Predictions of a model fitted to DFT for possibly hypothetical materials (not calculations):

Calculations on amorphous SiO2/HfO2 with an oxide layer of 75% Ti and 25% Yb with ML-r²SCAN (remark: a learned potential made the glass; this method failed a lab check; the HfO2 is largely crystalline) yield a threshold voltage shift ΔVth of -0.066 V.

With ML-r2SCAN+D3, we obtain for non-crystalline Bi13Ge9Se58Te20 (remark: a learned potential made the glass) an estimated energy gap excluding band tails of 1.30 eV.

With ML-r2SCAN on a learned potential's paths, we obtain for Cu_i diffusion in CuHfIrPt (Pmmm) (path: the easiest) an E_mig of 0.43 eV.

With ML-HSE06, we obtain for a lithium substitutional on zinc in Se3TeZn4 (P-43m) (remark: further charges may be stable) an acceptor level (0/-) above Ev of 0.10 eV.

With ML-HSE06, we obtain for Ba2O7Pa2 (Cmcm) an estimated E_gap of 4.59 eV.

Calculations on TaIr/4H-SiC(0001) with ML-r2SCAN with HSE06 band edges (remark: this method failed a lab check) yield a Schottky barrier Φn of 1.15 eV.

Calculations on a phosphorus substitutional on sulfur in S3Tm2 (P21/m) with an ML model of the study of a defect (r2SCAN, against HSE06's band edges, with one trapped carrier's self-interaction removed) (remark: further charges may be stable) yield a defect formation energy for a midgap Fermi level, minimized over the allowed atomic chemical potentials of 1.20 eV.

With ML-HSE06, we obtain for Be2F11GeRb3 (R-3) an ε_inf of 1.91.